Surrogate-model predictions for possibly hypothetical materials (not first-principles results).

With ML-DFT-r2SCAN, we obtain for Ta8Ge (R-3) an intrinsic resistivity at 300 K of 116 μΩ-cm.
With ML-r2SCAN+rVV10 with HSE06 band edges, we obtain for Fm-3m LiCl(100) on P63mc MgTe(10-10) a valence band offset E_v(LiCl) − E_v(MgTe) of -2.9 eV.